Output of a DFT surrogate for possibly hypothetical materials:

ML-r2SCAN run on Si–Y–Ge–O–N glass (15.4 at.% Si, 13.2 at.% Y, 8.1 at.% Ge, 56.3 at.% O and 7 at.% N) (remark: a learned potential made the glass) finished: static dielectric constant = 10
ML-r2SCAN+rVV10 with HSE06 band edges run on titanium digermanide (111) (Fddd)/barium titanate (100) (P4mm) (remark: this method failed a lab check) finished: electron barrier = 0.3 eV
ML-HSE06+D3 run on HgMoAl2 [P-6m2] finished: predicted band gap = 0.0 eV
ML-r2SCAN+rVV10 run on monolayer MoSi2N4 on Bi(0001) finished: unrelaxed work of separation = 0.2 J/m²
ML-r2SCAN+rVV10 run on Hf4SnC3 [P63/mmc], (10-10) surface finished: work function = 3.6 eV
ML-r2SCAN+rVV10 run on Rb4SiTe4(310) surface [P-43m, #215] finished: surface energy = 0.3 J/m²
ML-r2SCAN run on HfPt2Cu [Pmmn] finished: plasma frequency = 5.0 eV
ML-r2SCAN with HSE06 band edges run on lanthanum borate (LaBO3) [P2_1/m, #11], Tm-for-La substitution (Tm_La) (remark: further charges may be stable; 4f levels left out) finished: transition level above valence band (+1/0) = 0.8 eV
ML-r2SCAN run on CaSrP2O7 [P-1], (101) surface, from the bulk band edges finished: ionization potential = 7.1 eV
ML-r2SCAN+rVV10 with HSE06 band edges run on CaRbS4Ta [P2_1/m, #11], Cu-for-Ta substitution (Cu_Ta), in the growth that favours it most (remark: further charges may be stable) finished: formation energy with Fermi level in mid gap = 1.9 eV
ML-r2SCAN+rVV10 run on Si–Y–Al–O–N glass (27.3 at.% Si, 5.8 at.% Y, 2.9 at.% Al, 57 at.% O and 7 at.% N) (remark: a learned potential made the glass) finished: Young's modulus = 90 GPa
ML-RPBE run on TiZn(110) surface [P4/nmm, #129] finished: adsorption energy of O by RPBE = -2.5 eV
ML-r2SCAN and r2SCAN+rVV10 run on Ge4MoS24W7 [P3m1, #156] finished: static permittivity = 10
ML-r2SCAN+rVV10 on a learned potential's paths run on Ag2OS3Sn [P4/mmm, #123], migration of the O vacancy, ion charge: -2, path: the easiest finished: migration barrier = 0.9 eV
ML-r2SCAN+rVV10 run on NdSb3Se6 [P21/m], (10-1) surface (remark: 4f levels left out) finished: ionization potential = 5.0 eV
ML-r2SCAN+U run on As2O13TiW2 [P2_1, #4] finished: energy of formation = -2.0 eV per atom